# Machine-learning estimates for known or invented materials (not simulated directly)

With ML-r2SCAN+rVV10, we obtain for bilayer LuCl(SeH)2 (remark: this method failed a lab check) a work of separation of 0.395 J m-2.
Calculations on bilayer AgSbP2As6 with ML-r2SCAN+rVV10 (remark: this method failed a lab check) yield a work of separation of 0.325 J m-2.
Calculations on bilayer CuSe with ML-r2SCAN+rVV10 (remark: this method failed a lab check) yield a work of separation of 0.374 J m-2.
Calculations on bilayer RuOCl2 with ML-r2SCAN+rVV10 (remark: this method failed a lab check) yield a work of separation of 0.270 J m-2.
With ML-r2SCAN+rVV10, we obtain for bilayer SiAs2 (remark: this method failed a lab check) a work of separation of 0.291 J m-2.
Calculations on bilayer HfNCl with ML-r2SCAN+rVV10 (remark: this method failed a lab check) yield a work of separation of 0.251 J m-2.
Calculations on bilayer ZrTe2Br2 with ML-r2SCAN+rVV10 (remark: this method failed a lab check) yield a work of separation of 0.234 J m-2.
Calculations on bilayer Ni2PCl2 with ML-r2SCAN+rVV10 (remark: this method failed a lab check) yield a work of separation of 0.280 J m-2.